All results below come from a machine-learned surrogate that estimates what the named method would give; none is a calculation or measurement. Some random noise has been added.

With the ML-predicted r2SCAN+rVV10 functional, the film-substrate work of separation (including relaxation, with the impurity remaining on the surface where it is more stable) for the Sn (100)/wurtzite-structured GaN (10-10) interface with oxygen at a coverage of 1.00 ML (remark: this method failed its lab check) works out to 1.68 J m-2.
This section concerns a complex of a Hf-on-Ge substitution and an In-on-Si substitution in zinc-blende Si0.5Ge0.5 (an ordered alloy), whose E_bind (positive if bound) for neutral pair from neutral constituents in ML-predicted hybrid DFT (HSE06) is about -0.4 eV.
The predicted stepwise interstitial binding energy for an interstitial ruthenium atom attached to a vacant site bordered by one Sn in substitutional positions in diamond cubic silicon (Fd-3m) (remark: all defects neutral), using ML-predicted hybrid DFT (HSE06), is 3.0 eV.
Estimated total binding energy (neutral cluster relative to all its separate neutral parts, positive if bound) for the vacancy-dopant cluster Al3NV in Si (ML-predicted hybrid DFT (HSE06)): 5.5 eV.
Checked the ML-predicted hybrid DFT (HSE06) binding energy (positive if they attract) (between neutral defects) for interstitial Ag next to interstitial vanadium in rutile TiO2 (P42/mnm) and got 0.35 eV.
We consider substitutional boron at the junction of NbRh3 and Si (001) (remark: an idealized interface), for which the ML-predicted DFT (r2SCAN) segregation energy per dopant atom is about -1.4 eV.
The entry for one tellurium atom in place of a host Si atom at the buried interface of LaB6-covered Si (111) (remark: an idealized interface) records the ML-predicted DFT (r2SCAN) best-site segregation energy as about -1.7 eV.
The ML-predicted DFT (r2SCAN) relaxed interfacial work of separation for NiAl (110) on N-terminated ε-Fe2N-structured Ta2N (-12-11) with a sheet density of 6.9e14 nitrogen atoms per cm² between them (remark: not checked against measurements) is about 2.2 J m-2.
Going by ML-predicted hybrid DFT (HSE06), the cluster binding energy (isolated neutral vacancy and dopants minus the neutral cluster) for a vacant site bordered by one In and three As in substitutional positions in Si-I should be 7.1 eV.
For a Sr–Sc defect pair (Sr_Ga–Sc_Ga) in GaN, the binding energy (positive if they attract) (between neutral defects) expected from ML-predicted hybrid DFT (HSE06) is 0.3 eV.
Turning to an extra copper atom between lattice sites at the interface of Pt3Si on Ge (111) (remark: an idealized interface), the ML-predicted DFT (r2SCAN) segregation energy (best interface site versus semiconductor bulk, negative values favour pile-up) amounts to -1.8 eV.
Based on ML-predicted hybrid DFT (HSE06), the total binding energy (fully separated minus clustered, neutral charge states throughout) for a single Sb2V defect in Ge is estimated at 3.2 eV.
